# Surrogate-model predictions for possibly hypothetical materials (not first-principles results)

[ML-r2SCAN+D3] gallium-arsenic-tellurium glass (25 at.% Ga, 11 at.% As and 64 at.% Te) (remark: a learned potential made the glass): energy of formation = -0.12 eV/atom
[ML-r2SCAN] Si27.2La5.2Al4.9O48.9N13.8 glass (remark: a learned potential made the glass): energy of formation = -2.59 eV/atom
[ML-r2SCAN] Ta12.6Al11.2Y11.2O65 glass (remark: a learned potential made the glass): energy of formation = -3.26 eV/atom
[ML-r2SCAN] Si25La8.7Ti1O65.2 glass (remark: a learned potential made the glass): energy of formation = -3.13 eV/atom
[ML-r2SCAN+D3] gallium-silicon-tellurium-selenium glass (26 at.% Ga, 21 at.% Si, 28 at.% Te and 25 at.% Se) (remark: a learned potential made the glass): energy of formation = -0.29 eV/atom
[ML-r2SCAN+D3] germanium-silicon-antimony-selenium glass (32 at.% Ge, 35 at.% Si, 21 at.% Sb and 12 at.% Se) (remark: a learned potential made the glass): energy of formation = -0.05 eV/atom
[ML-r2SCAN] Al/La-doped SiO2 glass (13 cation % Al and 4 cation % La) (remark: a learned potential made the glass): energy of formation = -2.97 eV/atom
[ML-r2SCAN+D3] germanium-sulfur glass (34 at.% Ge and 66 at.% S) (remark: a learned potential made the glass): energy of formation = -0.27 eV/atom